Neural-network predictions for materials that may not exist.

ML-r²SCAN+rVV10 with HSE06 band edges predicts that the Fm-3m copper(100)/P6_3/mmc copper aluminum oxide (10-10) interface (remark: this method failed a lab check) has a barrier height ΦBn of 1.42 eV.